Estimates for ideal, clean interfaces

Pbcn Rh2S3(100) on Pn-3m Cu2O(110) / surrogate r²SCAN+rVV10 / ideal work of separation: 1.47 J/m²
Co(0001) on TiSi-ended Ti5Si3(10−11) (Mn5Si3 structure) / surrogate r²SCAN+rVV10 (remark: this method has passed no lab check, and failed one on pairs that react) / ideal work of separation: 3.75 J/m²
YZn (111) deposited on SrBi2O4 (100) / surrogate r²SCAN+rVV10 (remark: this method failed a lab check: work of separation) / ideal work of separation: 1.31 J/m²
ScSe (100) deposited on Na2Se (110) / surrogate r²SCAN+rVV10 (remark: this method failed a lab check: work of separation) / ideal work of separation: 0.37 J/m²
Pt3Sn (111)/LaGaO3 (120) (orthorhombic perovskite type) interface / surrogate r²SCAN+rVV10 (remark: this method failed a lab check: a work of adhesion's change between two substrates) / ideal work of separation: 1.31 J/m²
R-3m PtCoO2(0001) on R-3c Ni3C(01-12) / surrogate r²SCAN+rVV10 / ideal work of separation: 5.35 J/m²
MoP (10-10) deposited on CuS (0001) / surrogate r²SCAN+rVV10 / ideal work of separation: 1.63 J/m²
Cr5B3 (101) deposited on Mg (0001) / surrogate r²SCAN+rVV10 / ideal work of separation: 2.94 J/m²